{"compound": "InAs/Ga0.4375Al0.5625P heterojunction, pseudomorphic on GaP(001)", "method": "ML-HSE06 + SOC", "remark": "this method failed a lab check", "valence band offset of InAs with respect to Al0.5625Ga0.4375P [eV]": 1.3}
{"compound": "ZrCr2/Si(110) Schottky contact", "method": "ML-r2SCAN", "specific interface energy γi [J m-2]": -0.3}
{"compound": "Ba3InBiMoO9", "space_group": "#164", "method": "ML-HSE06", "optical permittivity ε_opt": 5.0}
{"compound": "Mg2Sn (magnesium stannide)", "space_group": "#225", "method": "ML-r2SCAN", "static dielectric constant": 22}